Surrogate-model predictions

| formula | method | remark | result |
|---|---|---|---|
| Na(110)/Ti-ended Ti₂SnC(0001) (211 MAX structure) interface | ML-estimated r²SCAN+rVV10 | this method has passed no lab check, and failed one on pairs that react | interface separation energy 1.3 J/m² |
| Sb(0001)/WSi₂(001) (molybdenum disilicide structure) interface | ML-estimated r²SCAN+rVV10 | this method has passed no lab check, and failed one on pairs that react | interface separation energy 1.11 J/m² |
| tetragonal NbAs(001) deposited on monoclinic Sr₂Ru₃O₁₀(101̄) | ML-estimated r²SCAN+rVV10 | - | work of separation per unit area 4.6 J/m² |
| P63mc MoN(10-10) on P4/mmm TiAl(110) | ML-estimated r²SCAN+rVV10 | - | work of separation per unit area 3.97 J/m² |
| I4/mmm TaNi2(001) on I4/mcm W2B(001) | ML-estimated r²SCAN+rVV10 | - | work of separation per unit area 5.31 J/m² |
| Fm-3m ScB12(100) on Pm-3m VIr3(100) | ML-estimated r²SCAN+rVV10 | - | work of separation per unit area 6.01 J/m² |
| hexagonal Mo₂GaC(0001) deposited on hexagonal VB₂(101̄1) | ML-estimated r²SCAN+rVV10 | - | work of separation per unit area 4.93 J/m² |
| hexagonal MgB₂(101̄1) deposited on hexagonal Ti(0001) | ML-estimated r²SCAN+rVV10 | - | work of separation per unit area 3.9 J/m² |
| pyrite-type PdAs₂(111) deposited on rhombohedral Fe₂O₃(0001) | ML-estimated r²SCAN+rVV10 | this method failed a lab check: work of separation | work of separation per unit area 1.46 J/m² |
| cubic Cu₃Au(111) deposited on cubic Ca(111) | ML-estimated r²SCAN+rVV10 | - | work of separation per unit area 2.34 J/m² |
| antiperovskite Ti₃AlC(111) deposited on cubic V₃Sn(111) | ML-estimated r²SCAN+rVV10 | - | work of separation per unit area 4.4 J/m² |
| wurtzite-stannite Cu₂HgSiSe₄(010) deposited on tetragonal Bi₂O₂Se(101) | ML-estimated r²SCAN+rVV10 | - | work of separation per unit area 0.4 J/m² |
| hexagonal Ti(0001) deposited on cubic Ba₃SnO(110) | ML-estimated r²SCAN+rVV10 | - | work of separation per unit area 1.42 J/m² |
| cubic Li₂S(110) deposited on cubic CaO(100) | ML-estimated r²SCAN+rVV10 | - | work of separation per unit area 0.5 J/m² |
| Pnma HfSi(001) on P63/mmc WSe2(0001) | ML-estimated r²SCAN+rVV10 | this method failed a lab check: work of separation | work of separation per unit area 0.59 J/m² |
| trigonal PtSe₂(0001) deposited on pyrochlore Bi₂Ru₂O₇(111) | ML-estimated r²SCAN+rVV10 | - | work of separation per unit area 0.87 J/m² |
| monoclinic CoGe(001) deposited on orthorhombic BaB₂Se₆(001) | ML-estimated r²SCAN+rVV10 | this method failed a lab check: work of separation | work of separation per unit area 1.24 J/m² |
| fluorite-type DyH₂(111) deposited on face-centered cubic Pb(110) | ML-estimated r²SCAN+rVV10 | - | work of separation per unit area 1 J/m² |
| orthorhombic PdGe(011) deposited on hcp Er(101̄0) | ML-estimated r²SCAN+rVV10 | - | work of separation per unit area 3.7 J/m² |
| Fm-3m Rh(111) on Pna21 ZnCl2(110) | ML-estimated r²SCAN+rVV10 | this method failed a lab check: work of separation | work of separation per unit area 0.86 J/m² |
| orthorhombic TaNi₃(010) deposited on trigonal CaMg₂Sb₂(101̄1) | ML-estimated r²SCAN+rVV10 | this method failed a lab check: work of separation | work of separation per unit area 2.29 J/m² |
| orthorhombic V₃B₄(001) deposited on orthorhombic WP₂(111) | ML-estimated r²SCAN+rVV10 | - | work of separation per unit area 4.31 J/m² |
| hexagonal HfB₂(101̄1) deposited on hexagonal YCu₅(112̄1) | ML-estimated r²SCAN+rVV10 | - | work of separation per unit area 3.39 J/m² |
| body-centered cubic Na(110) deposited on cubic MgRh₂O₄(110) | ML-estimated r²SCAN+rVV10 | this method failed a lab check: work of separation | work of separation per unit area 2.67 J/m² |